Learned estimates of DFT results for materials that may not exist

ML-r2SCAN+rVV10 run on tetragonal C14H10O4 (space group #102) finished: predicted band gap = 2.61 eV
ML-r2SCAN+rVV10 run on P3121 Te(10-10) on P4/nmm SnO(001) (remark: this method failed a lab check) finished: work of separation = 0.27 J/m²
ML-HSE06 run on trigonal PbBiFeHfO6 (space group #143) finished: electronic permittivity = 5.32
ML-r2SCAN with HSE06 band edges run on MgBeS2 (space group Pna21), N on S's site (remark: further charges may be stable) finished: transition level above valence band (+1/0) = 0.66 eV
an ML model of the study of a defect (r2SCAN, against HSE06's band edges) run on LaBiTeSeO (space group P-1), interstitial N (remark: further charges may be stable) finished: defect's formation energy in mid-gap, under the growth that favours it = 3.35 eV
ML-r2SCAN with HSE06 band edges run on RuB2 contact on AlGaSb2(001) (remark: this method failed a lab check) finished: electron barrier = 0.42 eV
ML-r2SCAN run on a-(SiO2)0.64(MgO)0.36 (remark: a learned potential made the glass) finished: formation energy = -2.91 eV/atom
ML-r2SCAN+rVV10 run on P63mc AlN(10-10) on Pm-3m PrHg(100) (remark: this method failed a lab check) finished: work of separation = 2.27 J/m²
ML-HSE06 run on Zn4TeSe3 (space group P-43m), interstitial H (remark: further charges may be stable) finished: transition level above valence band (+1/0) = 1.48 eV
ML-r2SCAN run on NiGaGe (space group P63/mmc), (11-28) surface finished: work function = 4.55 eV
ML-r2SCAN+rVV10 with HSE06 band edges run on Fm-3m Co(111) on P-3m1 CaI2(0001) (remark: this method failed a lab check) finished: electron barrier = 1.18 eV
ML-r2SCAN+rVV10 run on TiO2(101) (rutile type) with a K(110) overlayer (remark: this method failed a lab check) finished: work of separation = 1.00 J/m²